In Ge0.95Si0.05, ML-estimated polycrystalline shear modulus is 56 GPa.

In the rubidium iridium fluoride Rb3IrF7, ML-estimated polycrystalline shear modulus is 15.6 GPa.